Machine-learning estimates for real and hypothetical materials

Ce2AlC2 [P42/mnm], (001) face; ML-DFT-r2SCAN; adsorption energy of H by r2SCAN: -0.74 eV
Ba2BiAlSe5 [Pnma], neutral Se vacancy, Se-rich; ML-DFT-HSE06; formation energy: 2.55 eV
Ca0.62W0.34Zr0.04 glass; ML-DFT-r2SCAN (remark: a learned potential made the glass); formation energy: 0.35 eV/atom
amorphous Ta0.7Bi0.3O2.2; ML-r2SCAN with HSE06's shift (remark: a learned potential made the glass; this method failed a lab check); estimated Tauc gap: 4.26 eV